Predictions of a model fitted to DFT for possibly hypothetical materials

When the (0001) surface of Li2Mn2TeSe5 [P63/mmc] is calculated with ML-r2SCAN, the E$_{surf}$ is 0.15 J/m2. We ran ML-r2SCAN on a (001)-oriented surface of ZnTiO$_{3}$ (zinc metatitanate) [#2] (from the bulk band edges) and found that its E$_{vac}$ − E$_{VBM}$ is 7.14 eV. We ran ML-r2SCAN on a (102)-oriented surface of SiZr$_{2}$N$_{2}$ [#139] and found that its work function φ is 3.24 eV. When GaTaN$_{4}$ [#30] is calculated with ML-r2SCAN (remark: without LO-TO splitting), the highest-frequency Γ mode without LO–TO splitting is 1227 cm-1. When BaSiAs$_{2}$ [#15] (at 300 K) is calculated with ML-r2SCAN, the phonon thermal conductivity of the isotopically pure crystal is 0.95 W m⁻¹ K⁻¹. We ran ML-r2SCAN on crystalline NiPt on amorphous ZrO2 (remark: a learned potential made the glass; this method failed a lab check) and found that its WF_eff is 4.93 eV. When Tb$_{2}$ScZnCu$_{2}$Au$_{4}$ [#129] is calculated with ML-r2SCAN, the ħω_p (r²SCAN) is 4.69 eV. We ran ML-r2SCAN on N$_{3}$Rh$_{2}$Sb$_{2}$ [#139] and found that its predicted E$_{gap}$ is 0.00 eV.